Machine-learning estimates, not calculations

We ran estimated r2SCAN+rVV10 on AuSn₄ (010) [Ccce]/RbCl (100) [Fm-3m] (remark: this method failed a lab check: work of separation) and found that its work of interfacial separation is 0.28 J m⁻².